Machine-learning estimates, not calculations

We ran ML-estimated r2SCAN+rVV10 on a Sc5Si3(0001)/TlBiS2(0001) junction (remark: this method failed a lab check: work of separation) and found that its work of separation is 1.48 J/m².
When a V5Si3(101)/Mo2C(111) junction is calculated with ML-estimated r2SCAN+rVV10, the work of separation is 4.96 J/m².
When an AlTi4N3(0001)/Ca3WO6(001) junction is calculated with ML-estimated r2SCAN+rVV10 (remark: this method failed a lab check: work of separation), the work of separation is 2.55 J/m².
We ran ML-estimated r2SCAN+rVV10 on a PdCoO2(01-12)/V3Sb(110) junction and found that its work of separation is 4.05 J/m².
When a Pt(100)/InGaAs2(001) [zincblende (100)] junction is calculated with ML-estimated r2SCAN+rVV10 (remark: this method failed a lab check: work of separation), the work of separation is 2.92 J/m².
When P63/mmc Dy(10-10) on Pnma Ru2Si(100) is calculated with ML-estimated r2SCAN+rVV10, the work of separation is 4.31 J/m².
We ran ML-estimated r2SCAN+rVV10 on Pm-3m MgAu(110) on R-3c Ni3C(10-14) and found that its work of separation is 3.11 J/m².
When an AuSn(10-11)/ScTe(10-10) junction is calculated with ML-estimated r2SCAN+rVV10, the work of separation is 0.78 J/m².
When a Na2PtO2(001)/PdS(101) junction is calculated with ML-estimated r2SCAN+rVV10, the work of separation is 0.93 J/m².
When a Hf2Ge(112)/B6As(01-12) junction is calculated with ML-estimated r2SCAN+rVV10 (remark: this method failed a lab check: work of separation), the work of separation is 3.6 J/m².
When a NbO(100)/AlB2(10-11) junction is calculated with ML-estimated r2SCAN+rVV10, the work of separation is 3.47 J/m².
When an YbIn(110)/AgAlS2(101) junction is calculated with ML-estimated r2SCAN+rVV10 (remark: this method failed a lab check: work of separation), the work of separation is 1.78 J/m².
We ran ML-estimated r2SCAN+rVV10 on a Nb4O5(100)/Si3Ge(112) [diamond structure (110)] junction (remark: this method failed a lab check: work of separation) and found that its work of separation is 2.82 J/m².
We ran ML-estimated r2SCAN+rVV10 on a Ta(100)/Zr3GeO8(101) junction (remark: this method failed a lab check: work of separation) and found that its work of separation is 2.42 J/m².
When an AlGaAs2(100) [zincblende (110)]/LiZnP(110) junction is calculated with ML-estimated r2SCAN+rVV10, the work of separation is 1.72 J/m².
When a Nb2C(201)/Tl(0001) junction is calculated with ML-estimated r2SCAN+rVV10, the work of separation is 2.09 J/m².
We ran ML-estimated r2SCAN+rVV10 on a Ti3SiC2(0001)/Mo(100) junction and found that its work of separation is 5.53 J/m².
When a FeAl3Si2(110)/La2Pd2O5(110) junction is calculated with ML-estimated r2SCAN+rVV10 (remark: this method failed a lab check: work of separation), the work of separation is 1.9 J/m².
We ran ML-estimated r2SCAN+rVV10 on a Pb2O3(10-1)/TaBO4(110) junction and found that its work of separation is 1.41 J/m².
When an Al(100)/NdSb(100) junction is calculated with ML-estimated r2SCAN+rVV10, the work of separation is 1.2 J/m².
When a ZrSi(010)/DyH2(110) junction is calculated with ML-estimated r2SCAN+rVV10, the work of separation is 1.65 J/m².
When an IrGe4(0001)/Hf2Ge(112) junction is calculated with ML-estimated r2SCAN+rVV10, the work of separation is 3.85 J/m².
When I4/mmm TiH2(101) on Cmcm ScGe(001) is calculated with ML-estimated r2SCAN+rVV10, the work of separation is 1.71 J/m².
When a rhombohedral MoS2(0001)/CaF2(111) junction is calculated with ML-estimated r2SCAN+rVV10, the work of separation is 0.28 J/m².